Estimates, from a fitted model

For each compound: ML-estimated Debye temperature Θ_D [K]; ML-estimated volume per atom [Å³]; ML-estimated coefficient of thermal conductivity [W/m·K]; ML-estimated melting point [K]
PrC2Rh3, 380 13.73 16.1 1824
DyGe4Ta, 320 18.63 11.0 1496
WAs3H9Ge3O3, 230 13.62 1.68 564
GeSb4Te2.8Se4.2, 190 28.1 0.62 846
PbPt2Y, 200 20.4 18.0 1723
Eu5V2B6O19, 460 11.43 4.05 1572
Ru2TmB2, 360 13.43 24.7 2107
Ag2Bi, 160 21.4 21.9 807
Pr0.01Er0.99 (space group P63/mmc), 190 30.7 9.8 1754
Mo4Sn3Re, 310 17.58 11.2 1794
AlZrSiNb, 450 17.17 19.2 2283
AsHfPd2 (space group Fm-3m, #225), 200 16.06 6.0 1649
AgFe4Yb, 290 15.28 13.4 1369
TiAlIr2, 370 14.21 24.7 2308
Ni2Na3SbO6, 520 10.84 4.31 1731
YAgSi, 370 19.77 2.72 1771
V0.9Ru1.1, 400 13.63 12.9 1781
Mo2Ti2IrTe3, 210 20.8 3.06 1592
LaCaGe3, 260 24.0 15.1 1388
Rh2CeGe2, 300 17.93 14.4 1769
Sm3AlAs, 260 26.7 8.1 1613
Re3Ge6.93Ga0.07, 430 15.46 13.4 1586
W2Sr2O7, 400 13.29 18.5 1787
ZrGaCo0.2Ni1.8, 330 14.28 8.6 1479
InBaP, 220 30.2 1.40 1288
CoSbOs2, 290 14.59 26.4 1775
SnCu3La2BaS8, 280 22.4 0.68 1351
Cu2CaSb2, 230 21.4 23.7 1190
Li8Te3Se2O19, 470 10.80 2.47 1060
Ti7As4, 380 16.00 4.57 2102
Ba2MgAs2, 210 31.7 1.05 1529
SeTaTi, 280 18.06 8.3 2079